| Crystal | Symmetry | Theory | Remark | Result |
|---|---|---|---|---|
| AlGe3I3Br2Cl4 | #147 | ML-HSE06+D3 | - | estimated band-gap energy 3.20 eV |
| SrTiPt | #129 | ML-r2SCAN | - | modulus of rigidity 21.3 GPa |
| junction between PbSn0.5Ti0.5O3 and YAl0.5Lu0.5O3, coherently strained to (001)-oriented KTaO3 | - | an ML model of a dielectric-dependent hybrid with spin–orbit coupling | this method failed a lab check | conduction band offset ΔE_c (positive if lower in PbSn0.5Ti0.5O3) 3.03 eV |
| SrRhIrAs2 | #119 | ML-r2SCAN | - | Drude plasma frequency 3.88 eV |
| Sn(100) on AlF3(01−12) (rhombohedral trifluoride structure) | - | ML-r²SCAN+rVV10 with HSE06 band edges | - | Φ_Bn 1.61 eV |
| YbSc3O6 | #12 | ML-r2SCAN | - | static ε_r 18.3 |
| Hf3Ag2Cu | #123 | ML-r2SCAN | - | Drude plasma frequency 4.14 eV |
| Sb2ZrRhAu2Al3 | Amm2 | ML-r2SCAN | - | Drude plasma frequency 2.90 eV |